Estimates, from a fitted model

Columns: ML-estimated highest optical phonon frequency [cm⁻¹]; ML-estimated bulk modulus [GPa]
Sr2NiWS6: 444, 61
CdCo2O4: 659, 212
K2In2I6: 168, 13.7
ordered HLi0.5Na0.5: 775, 23.2
Ca3AlSb3: 304, 41.2
Hf3Tl8S10: 312, 28.2
CsZnF3: 415, 43.3
SbSe2NF6 (C2/m, no. 12): 1291, 15.2